Surrogate-model predictions

formula & functional & remark & result \\
\hline
cubic scandium trialuminide (100)/cubic indium phosphide (100) stack & estimated r2SCAN+rVV10 & this method failed a lab check: work of separation & work of separation (WoS) 2.2 J m⁻² \\
orthorhombic Pd2B(010)/trirutile magnesium bismuthate (100) stack & estimated r2SCAN+rVV10 & this method failed a lab check: work of separation & work of separation (WoS) 4.47 J m⁻² \\
Pm-3n V3Sn(100) on Fm-3m VH2(110) & estimated r2SCAN+rVV10 & - & work of separation (WoS) 3.4 J m⁻² \\
F-43m CdSe(111)A on R-3m B(10-11) & estimated r2SCAN+rVV10 & - & work of separation (WoS) 1.58 J m⁻² \\
tantalum nitride (11-20) [P-62m]/tetragonal BaNb4O6(001) stack & estimated r2SCAN+rVV10 & - & work of separation (WoS) 2.02 J m⁻² \\
palladium(001) on titanium carbide (110) & estimated r2SCAN+rVV10 & this method has passed no lab check, and failed one on pairs that react & interfacial cleavage energy 4.34 J m⁻² \\
titanium disilicide (111) [Fddd]/scheelite-type zirconium germanate (103) stack & estimated r2SCAN+rVV10 & this method failed a lab check: work of separation & work of separation (WoS) 1.99 J m⁻² \\
copper(111) on lanthanum oxyorthosilicate (−101) & estimated r2SCAN+rVV10 & this method failed a lab check: a work of adhesion's change between two substrates & interfacial cleavage energy 0.88 J m⁻² \\
P63/mcm Hf5Si3(10-10) on R-3 TiNb3O6(10-11) & estimated r2SCAN+rVV10 & this method failed a lab check: work of separation & work of separation (WoS) 2.63 J m⁻² \\
hexagonal vanadium aluminum carbide (0001)/tetragonal Ti3Ge(101) stack & estimated r2SCAN+rVV10 & - & work of separation (WoS) 4.35 J m⁻² \\
orthorhombic FeAl6(100)/cubic cadmium selenide (110) stack & estimated r2SCAN+rVV10 & this method failed a lab check: work of separation & work of separation (WoS) 1.1 J m⁻² \\
C15 HfMo2(111)/B2 TbMg(110) stack & estimated r2SCAN+rVV10 & - & work of separation (WoS) 3.06 J m⁻² \\